Machine-learning estimates, not calculations

GdScO3(001) with an Al(110) overlayer | ML-predicted r2SCAN+rVV10 (remark: this method failed a lab check: work of separation) | work of separation per unit area: 1.6 J m⁻²
Ag3PS4(010) with a PtCoO2(0001) overlayer | ML-predicted r2SCAN+rVV10 (remark: this method failed a lab check: work of separation) | work of separation per unit area: 2.6 J m⁻²
GaAs(110) with a trigonal La2O3(0001) overlayer | ML-predicted r2SCAN+rVV10 | work of separation per unit area: 0.8 J m⁻²
SrCu2O2(100) with a Pt(111) overlayer | ML-predicted r2SCAN+rVV10 (remark: this method failed a lab check: work of separation) | work of separation per unit area: 1.8 J m⁻²
MoSi2(101) with a ScAl3(100) overlayer | ML-predicted r2SCAN+rVV10 | work of separation per unit area: 2.8 J m⁻²
MgAl2O4(100) with a RbH(100) overlayer | ML-predicted r2SCAN+rVV10 | work of separation per unit area: 1.5 J m⁻²
Ti5Al2C3(0001) with an Os(0001) overlayer | ML-predicted r2SCAN+rVV10 | work of separation per unit area: 5.7 J m⁻²
PaIr3(100) with a Pt3Si(11-1) overlayer | ML-predicted r2SCAN+rVV10 | work of separation per unit area: 4.1 J m⁻²
LaRh(010) with a Ru4Si3(001) overlayer | ML-predicted r2SCAN+rVV10 | work of separation per unit area: 3.1 J m⁻²
Bi(0001) bonded to YB2(10−11) (aluminium diboride type) | ML-predicted r2SCAN+rVV10 (remark: this method has passed no lab check, and failed one on pairs that react) | interface separation energy: 1.3 J m⁻²
In(101) with a TiC(100) overlayer | ML-predicted r2SCAN+rVV10 | work of separation per unit area: 1.6 J m⁻²
SbI3(0001) with a Pt(111) overlayer | ML-predicted r2SCAN+rVV10 (remark: this method failed a lab check: work of separation) | work of separation per unit area: 0.8 J m⁻²
C2/m NbTe2(20-1) on Im-3m Mo(100) | ML-predicted r2SCAN+rVV10 | work of separation per unit area: 2.4 J m⁻²
CuAlS2(110) with a Ca2Nb2O7(110) overlayer | ML-predicted r2SCAN+rVV10 | work of separation per unit area: 0.9 J m⁻²
P63/mmc Ru2B3(10-12) on P4/nmm LaCuOS(001) | ML-predicted r2SCAN+rVV10 (remark: this method failed a lab check: work of separation) | work of separation per unit area: 2.4 J m⁻²
Si(111) with a HfMo2(111) overlayer | ML-predicted r2SCAN+rVV10 (remark: this method failed a lab check: work of separation) | work of separation per unit area: 3.9 J m⁻²